Machine-learned estimates follow: all values approximate what the named method would give, and none is a calculation or measurement. Some random noise has been added.

With the ML-predicted HSE06 functional, the neutral binding energy (referenced to the two isolated neutral defects, positive if pairing is favoured) for a defect pair in monolayer WSe2 with the Ta-on-W substitution next to B on the W sublattice works out to about 0.7 eV.
For interstitial F next to substitutional F on the O site in β-Ga2O3, we find the ML-predicted HSE06 binding energy (cost of moving the two defects far apart, all species neutral) to be 2.6 eV.
Within the ML-predicted HSE06 approximation, the pair binding strength (energy by which the neutral pair lies below its separate neutral constituents) for hexagonal La2O3 with an interstitial Mn atom sitting right next to As occupying one O site takes the value 3.8 eV.
The entry for a complex of substitutional N on the C site and the Mo_i defect at nearest-neighbour separation in 4H-SiC records the ML-predicted HSE06 binding energy (separated minus paired, all defects neutral) as 1.64 eV.
The ML-predicted HSE06 number for the neutral binding energy (referenced to the two isolated neutral defects, positive if pairing is favoured) of the Zn interstitial next to a single P atom replacing O in Cu2O is 1.98 eV.
Based on ML-predicted HSE06, the neutral-pair binding energy for a complex of the C-on-N substitution and one vanadium atom in an interstitial position at nearest-neighbour separation in AlN (P63mc) is estimated at 5.3 eV.
Checked the ML-predicted HSE06 neutral binding energy (referenced to the two isolated neutral defects, positive if pairing is favoured) for Mo on the La sublattice immediately neighbouring vanadium substituting for La in La2O3 and got about 0.2 eV.
The ML-predicted HSE06 data give the complex binding energy (sum of the two neutral formation energies minus that of the neutral pair) for InP (F-43m) containing Co at a site normally held by In and a single C atom replacing P as nearest neighbours as -0.16 eV.
Note that the ML-predicted HSE06 pair stabilization energy (energy saved by combining two neutral defects into a neutral complex) for interstitial C and one N atom in an interstitial position in adjacent positions in the MgO (Fm-3m) lattice is 3.7 eV.
For the neutral-pair binding energy (positive when the pair is more stable than its separate neutral parts) of substitutional Hf on the Mo site and substitutional Bi on the S site in adjacent positions in the monolayer MoS2 lattice, ML-predicted HSE06 yields 0.9 eV.
